Predictions of a model fitted to DFT (not first-principles results):

Formula	Space group	Theory	ħω_p (intraband, unscreened) [eV]
Y6SbTe3S2	C2/m	ML-r2SCAN+rVV10	3.00
tetragonal Y6Sc2Al3SbS3	#139	ML-r²SCAN	2.52
AcSe2	P4/nmm	ML-r²SCAN	4.82
Ba2Mg6AsB	R-3m	ML-r²SCAN	2.46
hexagonal Ca2La4Ta5Rh7	#187	ML-r²SCAN	2.55
La5Sc4Ir4	I4/m	ML-r²SCAN	2.24
monoclinic Y6Sc2PdPt7	#12	ML-r²SCAN	3.12
orthorhombic CaAl5Ga7	#44	ML-r²SCAN	6.71